crystal; symmetry; case; functional; result
tetragonal ScMnRh2 intermetallic; P4/mmm; (100) slab; ML-r2SCAN; surface energy 2.06 J/m²
monoclinic Pd8GeAs2; C2/m; (100) slab; ML-r2SCAN; work function 4.76 eV